orthorhombic K2MoOCl5 (potassium oxopentachloromolybdate(V)) [Pnma], (201) face by ML-r2SCAN+rVV10 -> ionization potential 6.13 eV
tetragonal FeCo2Ir [P4/mmm], (102) face by ML-DFT-r2SCAN -> surface energy 2.32 J/m²
TiN(001)/Nb2O5(110) (B-type pentoxide type) by ML-r2SCAN+rVV10 with HSE06 band edges -> electron barrier 0.55 eV
orthorhombic C4H7IN2K2O4Se [Imma], vacant Se site (Va_Se) by ML-r2SCAN+rVV10 with HSE06 band edges (remark: further charges may be stable) -> transition level above valence band (+1/0) 0.71 eV
rhombohedral Li5B12 [R3m], (0001) face by ML-DFT-r2SCAN -> surface energy 1.19 J/m²
KVSi4 [P-6m2] by ML-DFT-r2SCAN -> mean linear thermal expansion at 300 K 12.2 ppm/K
InGaAs (In content 68.75%)/In0.5Al0.5As0.5P0.5, pseudomorphic on InP(001) by ML-HSE06 + spin-orbit coupling (remark: this method failed a lab check) -> hole barrier from the first layer into the second 0.44 eV
amorphous Ti67Bi20Al8Ta5 oxide by ML-r2SCAN with HSE06's shift (remark: a learned potential made the glass; this method failed a lab check) -> estimated Tauc gap 3.83 eV